Neural-network predictions for materials that may not exist (not first-principles results)

When O substituting for As (O_As) in triclinic ordered Si2.5Ge1.5As3 in No. 2 is calculated with ML-r2SCAN with HSE06 band edges (remark: further charges may be stable), the ε(0/-) − E_v is 0.58 eV.

When orthorhombic LiCuS2 in No. 58 is calculated with ML-hybrid DFT (HSE06), the predicted E_g is 1.12 eV.